Machine-learning estimates for known or invented materials (not calculations)

Compound  Symmetry  Method  E_coh [eV atom⁻¹]
Y6Al2GeS14  P3, trigonal  ML-r2SCAN meta-GGA  5.29